Properties predicted by machine learning for materials that may not exist (not simulated directly).

Formula  Theory  n-type SBH [eV]
Pt3Sn(111) on KBr(110) (rock salt structure)  ML-r²SCAN+rVV10 with HSE06 band edges  2.93
Y$_{2}$SiO$_{5}$($\bar{1}$11) (X2 oxyorthosilicate structure)/Cd(0001) interface  ML-r²SCAN+rVV10 with HSE06 band edges  2.81